# Predictions of a model fitted to DFT (not first-principles results)

Q: What does ML-HSE06 hybrid DFT give for ErCl3 in C2/m (remark: 4f levels left out)?
A: The estimated energy band gap is 6.1 eV.

Q: What does ML-r2SCAN+rVV10 give for Lu2WO6(101) on top of NdBO3(100), lattice match 2 (remark: this method failed a lab check)?
A: The work of separation is 1.8 J/m2.

Q: What does ML-HSEsol give for K4Na3Tl2Ag3Br6Cl6 in No. 2?
A: The heat of formation is -1.4 eV atom⁻¹.

Task: estimate the ML-r2SCAN+rVV10 result for amorphous Zn0.72Hf0.15In0.13O1.215 (remark: a learned potential made the glass).
Answer: ρ 6.6 g/cm3

Task: estimate the ML-r2SCAN+rVV10 result for a (11-20) slab of LiPO3 (lithium metaphosphate) in No. 161.
Answer: specific surface energy 0.7 J/m2

Task: estimate the ML-r2SCAN with HSE06 band edges result for the P_Si defect in Cu2CdSiTe2S2 in No. 42 (remark: further charges may be stable).
Answer: trap level Et − Ev (-1/0) 0.9 eV

Task: estimate the ML-r2SCAN+rVV10 result for amorphous Hf0.52La0.38Y0.1O1.76 (remark: a learned potential made the glass).
Answer: ρ 7.7 g/cm3

Q: What does ML-r2SCAN meta-GGA give for the crystalline Sr–HfSiO4 interface (remark: a learned potential made the glass; this method failed a lab check)?
A: The effective metal work function is 3.6 eV.

Q: What does ML-r2SCAN meta-GGA give for LaYZnAl in No. 216?
A: The free-carrier plasma frequency is 3.4 eV.

Task: estimate the ML model of the study of a defect (r2SCAN, against HSE06's band edges) result for Cr on In's site in In6MoO12 in R-3 (remark: further charges may be stable).
Answer: defect formation enthalpy at mid-gap EF under the growth conditions most favourable to the defect -0.1 eV

Q: What does ML-r2SCAN meta-GGA give for a (001)-oriented Cu2FeInSe4 surface in No. 115?
A: The ionization potential is 5.2 eV.

Task: estimate the ML-r2SCAN+rVV10 with HSE06 band edges result for a film of ZrSiSe(001) on MgBe2N2(10-11) (remark: this method failed a lab check).
Answer: n-SBH 4.7 eV

Task: estimate the ML-r2SCAN meta-GGA result for amorphous Co54Fe32Ge14 (remark: a learned potential made the glass; the modulus is about 15% above a fully relaxed glass's).
Answer: elastic modulus 146 GPa

Q: What does ML-r2SCAN meta-GGA give for Mg2Cr2Fe3Ge3Ru2 in No. 19?
A: The heat of formation is -0.1 eV atom⁻¹.

Q: What does ML-DFT (PBEsol) give for the (011) surface of Ba4Y5Cu3BiSe5 in Immm?
A: The work function is 2.7 eV.

Task: estimate the ML-HSE06 hybrid DFT result for Tl2SiS3 in No. 2.
Answer: estimated energy band gap 2.7 eV